Machine-learning estimates, not calculations

| Compound | Functional | Work of separation per unit area [J m-2] |
|---|---|---|
| LuNiSb(110) (F-43m) on a ZrCoBi(110) (F-43m) substrate | ML-predicted r²SCAN+rVV10 | 3.5 |
| P-3m1 SrMg2Bi2(0001) on Fm-3m Na2S(111) | ML-predicted r²SCAN+rVV10 | 1 |